# Values estimated by a neural network (not calculations)

According to ML-r2SCAN with HSE06's shift, non-crystalline B2O3-SrO-SnO2-GeO2 (molar ratio 17.6:34.1:28.2:20) (remark: a learned potential made the glass; this method failed a lab check) has a predicted Tauc optical gap of 4.10 eV.
At the ML-DFT (r2SCAN) level, the (001) face of NaCu2SnS2F3 in P2 shows a surface energy σ of 0.24 J/m^2.
At the ML-r2SCAN+rVV10 level, cubic MgSe(100) grown on hexagonal BeO(10-10) (remark: this method failed a lab check) shows a work per unit area to separate the interface into two free surfaces of 0.56 J/m^2.
At the ML-r2SCAN+rVV10 level, hexagonal NbAu2(10-10) grown on cubic SrTiO3(110) (remark: this method failed a lab check) shows a work per unit area to separate the interface into two free surfaces of 2.41 J/m^2.
At the ML-r2SCAN+rVV10 level, the Cd(0001)–NaTaO3(010) interface (remark: this method failed a lab check) shows a reversible work per unit area to separate the interface into two free surfaces of 0.45 J/m^2.
According to ML-r2SCAN with HSE06 band edges, a missing oxygen atom in SrAl2O(BO3)2 in R32 (remark: further charges may be stable) has a charge-state transition level (0/−) referenced to the VBM of 6.30 eV.
At the ML-hybrid DFT (HSE06) level, ZnAl4P4Se in P1 shows a predicted energy band gap of 2.53 eV.
According to ML-DFT (r2SCAN), LaNi2Ge2 (lanthanum nickel germanide) in I4/mmm has a resistivity ρ at 300 K of 32.2 μΩ·cm.